Estimated by a model fitted to DFT

Compound	Method	Remark	Work of interfacial separation [J/m2]
Ag2F (10-10) on a ZnSe (110) substrate	ML-r2SCAN+rVV10	this method failed a lab check: work of separation	1.15
Pnma PtSi(101) on Fm-3m Co2FeSi(110)	ML-r2SCAN+rVV10	-	3.69
YSb (100) on a SnF3 (100) substrate	ML-r2SCAN+rVV10	this method failed a lab check: work of separation	0.76
R-3c Ti2O3(11-20) on I4/mmm RbAgO(110)	ML-r2SCAN+rVV10	this method failed a lab check: work of separation	0.44
cubic TaN (100) on a PtS (101) substrate	ML-r2SCAN+rVV10	this method failed a lab check: work of separation	2.23
VH2 (110) on a TiPtGe (110) substrate	ML-r2SCAN+rVV10	this method failed a lab check: work of separation	3.07
Au2O3 (110) on a CaS (100) substrate	ML-r2SCAN+rVV10	-	2.52
CuAl2 (211) on an AuI (001) substrate	ML-r2SCAN+rVV10	this method failed a lab check: work of separation	0.44